Properties predicted by machine learning for known or invented materials (not first-principles results):

When Cs2Cr3H2F6 (space group No. 14) is calculated with ML-r²SCAN+U, the single-crystal elastic constant C13 is 22 GPa.